{"compound": "MgAl", "space_group": "P4, #75", "system": "neutral magnesium vacancy (V_Mg), at the Mg-rich extreme", "method": "ML-DFT (r2SCAN)", "formation energy [eV]": 0.7}
{"compound": "Zn0.0625Cd0.3125Mg0.625S/Hg0.25Cd0.125Mg0.625S on a (001) InP substrate", "method": "ML-HSE06 with spin–orbit coupling", "remark": "this method failed a lab check", "hole barrier from Zn0.0625Cd0.3125Mg0.625S into Hg0.25Cd0.125Mg0.625S [eV]": -0.2}
{"compound": "1L antimonene on a palladium (100) electrode", "method": "ML-r²SCAN+rVV10 with HSE06 band edges", "remark": "this method failed a lab check", "Schottky barrier Φn [eV]": 1.0}
{"compound": "GaS", "space_group": "P-6m2, #187", "system": "sulfur-site chlorine (Cl_S)", "method": "ML-hybrid DFT (HSE06)", "remark": "further charges may be stable", "(+/0) defect level above the top of the valence band [eV]": 1.7}
{"compound": "In4Sn2Bi5", "space_group": "C2/m", "method": "ML-r²SCAN+rVV10", "predicted bandgap energy [eV]": 0.0}
{"compound": "TbHoIn2O6", "space_group": "Pmc21, #26", "system": "(100) slab, from the bulk band edges", "method": "ML-hybrid DFT (HSE06)", "remark": "4f levels left out", "E_vac − E_VBM [eV]": 6.8}
{"compound": "amorphous 76.5HfO2-19.8Y2O3-3.7Ga2O3 (mol%)", "method": "ML-r²SCAN with HSE06's shift", "remark": "a learned potential made the glass; this method failed a lab check", "predicted Tauc gap [eV]": 5.4}
{"compound": "In0.3125Al0.6875Sb/Cd0.6875Mg0.3125Se0.125Te0.875 on CdTe(001)", "method": "ML-HSE06 with spin–orbit coupling", "remark": "this method failed a lab check", "hole barrier from In0.3125Al0.6875Sb into Cd0.6875Mg0.3125Se0.125Te0.875 [eV]": 0.8}
{"compound": "BaCu2Sc", "space_group": "R-3m, #166", "method": "ML-DFT (r2SCAN)", "predicted bandgap energy [eV]": 0.0}
{"compound": "NaOH", "space_group": "Cmcm, #63", "method": "ML-r²SCAN+rVV10", "average electron effective mass [mₑ]": 0.5}
{"compound": "amorphous 60.2Nb2O5-30.5SiO2-9.3Ta2O5 (mol%)", "method": "ML-r²SCAN+rVV10", "remark": "a learned potential made the glass", "per-atom formation energy [eV/atom]": -2.9}
{"compound": "a-SiO2/a-HfO2 interface with Ra–Sr oxide interlayer (cation ratio 75:25)", "method": "ML-DFT (r2SCAN)", "remark": "a learned potential made the glass; this method failed a lab check; the HfO2 is largely crystalline", "ΔVT [V]": -1.19}
{"compound": "Eu2Mg6TiAs4O21", "space_group": "Cmce", "method": "ML-r²SCAN0", "ε(0)": 11}
{"compound": "ZnScGaS4", "space_group": "I-4", "system": "Ga on Zn's site", "method": "ML-r²SCAN with HSE06 band edges", "remark": "further charges may be stable", "(0/−) defect level above the top of the valence band [eV]": 3.0}
{"compound": "cubic lithium antimonide (100)/cubic thallium chloride (110) stack, coincidence cell 2", "method": "ML-r²SCAN+rVV10", "remark": "this method failed a lab check", "work of separation per unit area [J/m^2]": 0.8}
{"compound": "SnAl3", "space_group": "P63/mmc, #194", "system": "interstitial aluminum diffusion, path: the easiest", "method": "ML-r²SCAN on a learned potential's paths", "diffusion energy barrier [eV]": 0.2}
{"compound": "Cs4Cu4SnGeSe8", "space_group": "Ibam, #72", "method": "ML-r²SCAN+rVV10", "bulk modulus K [GPa]": 24}
{"compound": "LaScGa6", "space_group": "P4/mmm, #123", "system": "(201) slab", "method": "ML-DFT (r2SCAN)", "work function φ [eV]": 3.8}
{"compound": "lithium (110)/potassium bromide (110) interface", "method": "ML-r²SCAN+rVV10", "remark": "this method failed a lab check", "interface separation energy [J/m^2]": 0.3}
{"compound": "SrZn2V2O8", "space_group": "R-3", "method": "ML-DFT (r2SCAN)", "remark": "without LO-TO splitting", "top zone-centre optical mode [cm-1]": 922}
{"compound": "thallium (0001)/Ta-terminated ditantalum nitride (10−11) interface", "method": "ML-r²SCAN+rVV10", "remark": "this method failed a lab check", "interface separation energy [J/m^2]": 2.4}
{"compound": "MgPNS2", "space_group": "P1, #1", "method": "ML-r²SCAN+rVV10", "formation enthalpy [eV/atom]": -0.9}
{"compound": "beta-C2H2O4", "system": "neutral carbon vacancy (V_C), at the C-rich extreme", "method": "ML-DFT (r2SCAN)", "formation energy [eV]": 2.7}
{"compound": "cubic PtIn2 (110)/monoclinic gadolinium niobate (110)", "method": "ML-r²SCAN+rVV10 with HSE06 band edges", "remark": "this method failed a lab check; 4f levels left out", "Schottky barrier Φn [eV]": 2.0}